V2SnC (space group R-3m) by ML-r2SCAN meta-GGA => estimated band-gap energy 0.00 eV